Machine-learning estimates, not calculations

With surrogate r2SCAN+rVV10, we obtain for Ccce AuSn4(010) on P6222 CrSi2(10-10) (remark: this method failed a lab check: work of separation) a work of separation of 2.16 J/m².
With surrogate r2SCAN+rVV10, we obtain for Pd<sub>3</sub>S(111) with an Ir(111) overlayer a work of separation of 3.54 J/m².